Predictions of a model fitted to DFT for known or invented materials (not calculations):

Calculations on a-Sn15Ta11.1Ga6.5O67.4 with ML-r2SCAN meta-GGA (remark: a learned potential made the glass) yield a static dielectric constant of 14.9.

Calculations on a tungsten (110) coating on zinc oxide (11−20) with ML-r2SCAN+rVV10 (remark: this method failed a lab check) yield a work of separation of 2.42 J/m².

With ML-r2SCAN+rVV10 with HSE06 band edges, we obtain for C2/m NbTe2(10-1) on R3m BaTiO3(11-20) (remark: this method failed a lab check) an electron barrier of 0.93 eV.

Calculations on CaTa4N8 (Cm) with ML-HSE06 hybrid DFT yield an estimated band gap of 1.83 eV.

With ML-r2SCAN with HSE06 band edges, we obtain for an O self-interstitial (O_i) in lanthanum gallium oxide (LaGa7O12) (C2/c) (remark: further charges may be stable) a transition level above valence band (+1/0) of 1.33 eV.

Calculations on a neutral Ta vacancy defect (Va_Ta) in Ta3V8Al intermetallic (R3m) (Ta-rich limit) with ML-r2SCAN meta-GGA yield a formation energy of 3.93 eV.

With ML-r2SCAN meta-GGA, we obtain for ruthenium silver arsenide (RuAgAs) (P4/nmm) a shear modulus of 41.6 GPa.

Calculations on two-layer Ti2PSe2 with ML-r2SCAN+rVV10 (remark: this method failed a lab check) yield a work of separation of 0.374 J/m².

With ML-r2SCAN meta-GGA, we obtain for the (10-11) facet of potassium copper platinum sulfide (KCuPtS3) (P63/mcm) an ionization energy of 4.26 eV.

With ML-r2SCAN+rVV10, we obtain for 1L-BiOCl on a cadmium (0001) electrode a unrelaxed work of separation of 0.31 J/m².

With ML-r2SCAN meta-GGA, we obtain for the (010) facet of LiHoMgWN4 (Pc) a surface energy of 1.21 J/m2.

With ML-r2SCAN meta-GGA, we obtain for YSb on InAlP2(001) an interface energy of 0.02 J/m².